According to ML-r²SCAN, orthorhombic Na2Te5 (Pnma, No. 62) has a Debye sound velocity v_D of 1.64 km s⁻¹. At the ML-r²SCAN level, orthorhombic Y2FeVBa (Cmmm, No. 65) shows a Debye sound velocity v_D of 2.05 km s⁻¹. According to ML-r²SCAN, orthorhombic Sc5CSe2 (Pbam, No. 55) has a Debye sound velocity v_D of 3.94 km s⁻¹. At the ML-r²SCAN level, tetragonal TaTiNdO6 (P42nm, No. 102) shows a Debye sound velocity v_D of 3.90 km s⁻¹. According to ML-r²SCAN, orthorhombic Li2RbBO3 (Pnma, No. 62) has a Debye sound velocity v_D of 3.02 km s⁻¹. According to ML-r²SCAN, monoclinic VTlY (C2/m, No. 12) has a Debye sound velocity v_D of 2.27 km s⁻¹. According to ML-r²SCAN, cubic LiC4N3 (Pn-3m, No. 224) has a Debye sound velocity v_D of 2.69 km s⁻¹. According to ML-r²SCAN, Ca6Mg5Ag (Cmmm) has a Debye sound velocity v_D of 2.87 km s⁻¹. At the ML-r²SCAN level, cubic Hf4As3 (I-43d, No. 220) shows a Debye sound velocity v_D of 2.64 km s⁻¹. According to ML-r2SCAN+U, Ni3Cr2V(PO4)6 (R3) has a Debye sound velocity v_D of 4.61 km s⁻¹. At the ML-r²SCAN level, orthorhombic Pt2Sc (Imma, No. 74) shows a Debye sound velocity v_D of 2.43 km s⁻¹. At the ML-r2SCAN+rVV10 level, triclinic C5H9N3S (P-1, No. 2) shows a Debye sound velocity v_D of 2.27 km s⁻¹. At the ML-r²SCAN level, tetragonal Au4Ag5Rh (P4/mmm, No. 123) shows a Debye sound velocity v_D of 1.68 km s⁻¹. According to ML-r2SCAN+rVV10, triclinic Ag2BaSiS3Se (P-1, No. 2) has a Debye sound velocity v_D of 2.07 km s⁻¹. At the ML-r²SCAN level, trigonal Cu2ScPuSi2 (P-3m1, No. 164) shows a Debye sound velocity v_D of 3.34 km s⁻¹. According to ML-r2SCAN+U, triclinic Fe3O5 (P-1, No. 2) has a Debye sound velocity v_D of 4.21 km s⁻¹.